Approximate values: calculated results with some random noise added.

Checked the approximate r2SCAN metastable transition level above valence band (-3/-4) for C at the Si position paired with the Si vacancy (C_Si–V_Si) in β-Si₃N₄ (remark: C_Si–v_Si(-4) may not be converged; C_Si–v_Si can rearrange into a lower defect) and got 2.20 eV.
The table lists the approximate r2SCAN metastable transition level above valence band (0/-1) for N at the O position paired with the O vacancy (N_O–V_O) in alpha-SnO (P4/nmm, #129) as 0.0 eV.
Using approximate r2SCAN, we find that the metastable transition level above valence band (0/-1) for Ge at the Al position paired with an O self-interstitial (Ge_Al–Oᵢ) in corundum (Al₂O₃) is about 2.42 eV.
The approximate HSE06 value of the metastable transition level above valence band (-2/-3) for Ca at the Zr position paired with a F interstitial defect (Ca_Zr–Fᵢ) in monoclinic ZrO₂ (remark: Ca_Zr–F_i can rearrange into a lower defect) is about 1.9 eV.
Density functional theory with approximate r2SCAN puts the metastable transition level above valence band (+8/+7) for C on O's site next to a vacancy of O in alpha-Al2O3 (R-3c) (remark: the host may rearrange around C_O–v_O(+8); C_O–v_O(+8) may not be converged) at about 0.72 eV.
For the metastable transition level above valence band (+1/0) of Cl on Se's site next to Cl on Se's site in 2H-WSe2 (P63/mmc), approximate HSE06 yields 1.3 eV.
Based on approximate r2SCAN, the metastable transition level above valence band (-1/-2) for Ga at the Si position paired with a H interstitial defect (Ga_Si–Hᵢ) in 4H-SiC is estimated at 1.3 eV.
The entry for Al at the Mg position paired with Ga at the Mg position (Al_Mg–Ga_Mg) in MgO (Fm-3m, #225) records the approximate HSE06 metastable transition level above valence band (+1/0) as about 5.63 eV.
The value we adopt for the approximate r2SCAN metastable transition level above valence band (0/-1) of Hf at the Si position paired with O at the N position (Hf_Si–O_N) in beta-Si₃N₄ (P6₃/m, #176) (remark: the host may rearrange around Hf_Si–O_N(-1)) is about 2.74 eV.
The table lists the approximate HSE06 metastable transition level above valence band (+1/0) for In at the Hf position paired with the O vacancy (In_Hf–V_O) in m-HfO₂ as 4.0 eV.
In this work, the metastable transition level above valence band (+3/+2) for Hf at the Al position paired with N at the O position (Hf_Al–N_O) in α-Al₂O₃ at the approximate r2SCAN level is about -0.35 eV.
What does approximate HSE06 give for the metastable transition level above valence band (+2/+1) of an O self-interstitial paired with an O self-interstitial (Oᵢ–Oᵢ) in ferroelectric orthorhombic HfO₂? about 0.79 eV.
Checked the approximate r2SCAN metastable transition level above valence band (+2/+1) for F at the O position paired with a H interstitial defect (F_O–Hᵢ) in B1 MgO and got about 3.66 eV.
Q: What is the approximate HSE06 metastable transition level above valence band (+3/+2) for Cl at the S position paired with the S vacancy (Cl_S–V_S) in zinc-blende ZnS (F-43m, #216)? A: about 1.36 eV.
With approximate HSE06, the metastable transition level above valence band (+3/+2) for Si at the Zn position paired with the O vacancy (Si_Zn–V_O) in wurtzite ZnO is about 1.31 eV.
We consider F at the O position paired with the O vacancy (F_O–V_O) in rutile SnO₂ (P4₂/mnm, #136), for which the approximate r2SCAN metastable transition level above valence band (+2/+1) is about 1.04 eV.
Approximate PBE0 | In vacancy in bixbyite In2O3 (Ia-3) | metastable transition level above valence band (-1/-2) | about 3.16 eV
In the case of N on O's site next to a vacancy of Ga in InGaZnO4 (P2/m, an ordered alloy), the metastable transition level above valence band (-2/-3) from approximate HSE06 is about 2.51 eV.
